Estimates, from a fitted model

compound | ML-estimated lattice constant a [Å]
CsCCl3 (P63/mmc) 8.65
Mn3Rh0.85Co0.15Si (P213) 7.08
SmNa3Si2O7 (P63/mcm) 9.63
MgCuGdSb2 (P-3m1) 4.551
AuBi2Al4Nd (R-3m) 4.444
Pd9LaGe4 (I4/mcm) 8.06
Zr0.69Nb0.31N (Fm-3m) 4.209
Sc0.9Al0.1N (Fm-3m) 4.793
Hg0.933Ba2Cu0.98Mn0.02O4.16 (P4/mmm) 4.132
Na2CsBe2F7 (P-421m) 8.24
Mo2N3 (P63/mmc) 3.483
MoNbCsO6 (Fd-3m) 10.28
Li4H4CI2O9 (P-4) 8.03
PbRhLi2 (F-43m) 6.36
InPd2Ru (Fm-3m) 5.211
Nd2SrO2 (I4/mmm) 4.247
Zn2Sr3Si2P4 (P-3m1) 4.865
Ga2Mo (I41/amd) 5.743
Rh4CeSi6 (I-42m) 6.93
Ba3CoSbO7 (I4/mmm) 5.821
YP2Os2 (I4/mmm) 3.896
Rb2LiAlF6 (R-3m) 6.047
AgErF4 (I41/a) 5.043
LiTi6Rb5Se27 (P31c) 9.92
DyFe1.3Mn0.7 (Fd-3m) 7.55
Rb2NaGdF6 (Fm-3m) 8.80
Ti0.85V0.15S (P63/mmc) 4.492
Ca3Ge8In4 (P63mc) 4.401
CrRh2O6 (P42/mnm) 4.641
YGd7O12 (R-3) 10.81
Rb2PtGe2 (P-3m1) 7.88
LaO0.8F0.2FeAs (P4/nmm) 4.063